Predictions of a model fitted to DFT for materials that may not exist.

At the ML-r2SCAN+rVV10 level, amorphous Al61Hf39 oxynitride with 46% N (remark: a learned potential made the glass) shows a formation energy of -2.5 eV/atom. According to ML-r2SCAN+rVV10, amorphous W/Si-doped In2O3 (9 cation % W and 5 cation % Si) (remark: a learned potential made the glass) has a formation energy of -1.9 eV/atom. At the ML-r2SCAN+rVV10 level, amorphous (B0.43In0.31Al0.26)2O3 (remark: a learned potential made the glass) shows a formation energy of -2.5 eV/atom. According to ML-r2SCAN+rVV10, amorphous gallium-germanium-antimony-selenium (8 at.% Ga, 18 at.% Ge, 14 at.% Sb and 60 at.% Se) (remark: a learned potential made the glass) has a formation energy of -0.3 eV/atom. At the ML-r2SCAN+rVV10 level, amorphous P15.3Si10.3Zn7.7O66.7 (remark: a learned potential made the glass) shows a formation energy of -2.5 eV/atom. At the ML-r2SCAN+rVV10 level, amorphous germanium-tellurium-sulfur (9 at.% Ge, 73 at.% Te and 18 at.% S) (remark: a learned potential made the glass) shows a formation energy of 0.1 eV/atom. According to ML-r2SCAN+rVV10, amorphous Si39La22Ga22Hf17 oxide (remark: a learned potential made the glass) has a formation energy of -3.1 eV/atom. At the ML-r2SCAN+rVV10 level, amorphous In66Si28La6 oxide (remark: a learned potential made the glass) shows a formation energy of -2.3 eV/atom. At the ML-r2SCAN+rVV10 level, amorphous Nb14.1Zr11.5Al6.4O67.9 (remark: a learned potential made the glass) shows a formation energy of -3.2 eV/atom. According to ML-r2SCAN+rVV10, amorphous Zr58Al32Sr5B5 oxide (remark: a learned potential made the glass) has a formation energy of -3.5 eV/atom. According to ML-r2SCAN+rVV10, amorphous As31Te61S8 (remark: a learned potential made the glass) has a formation energy of 0.1 eV/atom. According to ML-r2SCAN+rVV10, amorphous Ga21.5Ti8.3Ta6.1O64.1 (remark: a learned potential made the glass) has a formation energy of -2.5 eV/atom. According to ML-r2SCAN+rVV10, amorphous gallium-antimony-tellurium-sulfur (7 at.% Ga, 17 at.% Sb, 12 at.% Te and 64 at.% S) (remark: a learned potential made the glass) has a formation energy of -0.1 eV/atom. At the ML-r2SCAN+rVV10 level, amorphous hafnium-silicon-nitrogen (52 at.% Hf, 27 at.% Si and 21 at.% N, 1.921 g/cc) (remark: a learned potential made the glass) shows a formation energy of -0.9 eV/atom. According to ML-r2SCAN+rVV10, amorphous silicon-antimony-tellurium-selenium (18 at.% Si, 51 at.% Sb, 21 at.% Te and 10 at.% Se) (remark: a learned potential made the glass) has a formation energy of 0.0 eV/atom. According to ML-r2SCAN+rVV10, amorphous Sn52In34Ga14 oxide (remark: a learned potential made the glass) has a formation energy of -1.8 eV/atom.